Estimates for ideal, clean interfaces

| Compound | Method | Remark | Result |
|---|---|---|---|
| Pm-3m YAg(100) on Pm-3m BaZrO3(100) | surrogate r2SCAN+rVV10 | this method failed a lab check: work of separation | work of separation per unit area 1.8 J m⁻² |
| P4/mmm MnIr(112) on Pm-3n V3Ge(110) | surrogate r2SCAN+rVV10 | - | work of separation per unit area 5.55 J m⁻² |
| P63/mcm Zr5Si3(10-10) on P63/mmc MoSe2(0001) | surrogate r2SCAN+rVV10 | this method failed a lab check: work of separation | work of separation per unit area 1.61 J m⁻² |
| cubic SrZrO$_3$(110) with a fcc Au(110) overlayer | surrogate r2SCAN+rVV10 | this method failed a lab check: work of separation | work of separation per unit area 1.06 J m⁻² |
| P4/mmm TiAlN2(001) [rock salt (100)] on P-3m1 CaCd2P2(0001) | surrogate r2SCAN+rVV10 | this method failed a lab check: work of separation | work of separation per unit area 1 J m⁻² |
| B20 PdGa(111) with a cubic Mo$_3$Ga(111) overlayer | surrogate r2SCAN+rVV10 | - | work of separation per unit area 4.48 J m⁻² |
| cubic LaZn(110) with a TaN(11$\bar{2}$0) [P$\bar{6}$2m] overlayer | surrogate r2SCAN+rVV10 | - | work of separation per unit area 2.72 J m⁻² |
| tetragonal Ba$_2$CaWO$_6$(112) with a monoclinic TaSe$_3$(001) overlayer | surrogate r2SCAN+rVV10 | this method failed a lab check: work of separation | work of separation per unit area 0.61 J m⁻² |
| orthorhombic ZrTe$_5$(010) with a cubic LaH$_2$(111) overlayer | surrogate r2SCAN+rVV10 | - | work of separation per unit area 1.52 J m⁻² |
| Zr(0001) deposited on TiO2-terminated SrTiO$_3$(001) | surrogate r2SCAN+rVV10 | this method failed a lab check: a work of adhesion's change between two substrates | interface separation energy 2.85 J m⁻² |
| Im-3m W(100) on I-42d AgAlS2(110) | surrogate r2SCAN+rVV10 | this method failed a lab check: work of separation | work of separation per unit area 2.73 J m⁻² |
| orthorhombic BaPdS$_2$(110) with a chalcopyrite AgAlTe$_2$(103) overlayer | surrogate r2SCAN+rVV10 | - | work of separation per unit area 0.48 J m⁻² |